Learned estimates of DFT results for known or invented materials (not first-principles results).

AgLaSi2 (R-3m) by ML-r²SCAN => bare plasma frequency ωpl 3.11 eV
SnLa2S5 (Imm2), temperature: 300 by ML-r²SCAN => κL (avg., isotopically pure, 300 K, r2SCAN-BTE) 2.01 W/(m K)
Cr2BaSe4 (Pmmn) by ML-r2SCAN+rVV10 => ΔEf -1.30 eV/atom
film of NaMgAs(001) on ilmenite-type CaSnO3(10-14) by ML-r2SCAN+rVV10 with HSE06 band edges => valence band offset (NaMgAs relative to CaSnO3) 3.50 eV